Output of a DFT surrogate for possibly hypothetical materials

C24H28O11S2 in C2
functional: ML-r²SCAN+rVV10
hole mass: 13.7 m_e

SnNiTeO₆ in P312
functional: ML-r²SCAN
estimated band gap: 1.40 eV

indium chromium telluride (InCrTe₃) in Pnma
functional: ML-r²SCAN+rVV10
bulk modulus: 27.0 GPa

P6₃/mmc Ti₂AlN (0001)/P4₂/mnm FeF₂ (110) contact
functional: ML-r²SCAN+rVV10 with HSE06 band edges
remark: this method failed a lab check
electron barrier: 2.01 eV

InP–AlAs₁₋ₓPₓ (x = 0.3125) heterointerface on a (001) GaSb substrate
functional: ML-HSE06 with spin–orbit coupling
remark: this method failed a lab check
hole barrier from the first layer into the second: -0.05 eV

Bi₂O₂Te (bismuth oxytelluride) in I4/mmm, substitutional Zn impurity at the Bi site (Zn_Bi)
functional: an ML model of the study of a defect (r²SCAN, against HSE06's band edges)
remark: further charges may be stable
defect's formation energy in mid-gap, under the growth that favours it: 1.23 eV

film of PdGa₅ on Si (111)
functional: ML-r²SCAN with HSE06 band edges
remark: this method failed a lab check
electron barrier: 0.72 eV

bct indium, dilute La dopant
functional: ML-r²SCAN
heat of solution from its element: -1.88 eV

glassy (La₂O₃)₀.₅₃₈(SiO₂)₀.₄₆₂
functional: an ML model of a learned potential
density: 5.32 g/cm³

NiSe (nickel selenide) in P6₃/mmc
functional: ML-r²SCAN
remark: without LO-TO splitting
top optical phonon: 224 cm-1

Ba2FeVO6 in Fm-3m
functional: ML-r²SCAN+U and HSE06
electronic permittivity: 6.14

zirconium tantalum nitride (ZrTaN₂) in P4/mmm, (1 0 0) surface
functional: ML-LDA
work function: 3.09 eV

Li₃PSe₄ (lithium tetraselenophosphate) in Pmn2₁
functional: ML-r²SCAN
electronic permittivity by r2SCAN: 4.51

Cu₆BiO₈Br in Fm3̄m
functional: ML-r²SCAN
shear modulus: 55 GPa

Fm3̄m Li₂O (111) on top of P3̄m1 La₂O₃ (0001)
functional: ML-r²SCAN+rVV10 with HSE06 band edges
valence offset (film less substrate): 0.64 eV

Be (0001)/MoC (101̄0)
functional: ML-r²SCAN+rVV10
remark: this method failed a lab check
work of separation: 3.92 J/m²